Predictions of a model fitted to DFT for real and hypothetical materials (not simulated directly).

ML-r²SCAN run on BaSr4Co2N4 in P4/ncc, at 300 K finished: isotopically pure lattice thermal conductivity = 2.53 W/(m K)